Surrogate-model predictions for materials that may not exist.

Ca4 Ga5 Y1 [P4/mmm, no. 123]; ML-r²SCAN; energy of formation -0.50 eV/atom
Sc₀.₆Zr₀.₄O₁.₄₆N₀.₁₆/1L-WS₂ interface; ML-r2SCAN with hybrid band edges (remark: a learned potential made the glass; this method failed a lab check); electron barrier 1.90 eV
Al₀.₅Dy₀.₅S₁.₀₉N₀.₂₇/4H-SiC interface; ML-r2SCAN with hybrid band edges (remark: a learned potential made the glass; this method failed a lab check; 4f levels left out); electron barrier 0.36 eV
La1 Mo1 N3 [R3c, no. 161]; ML-r²SCAN; electronic permittivity by r2SCAN 11.7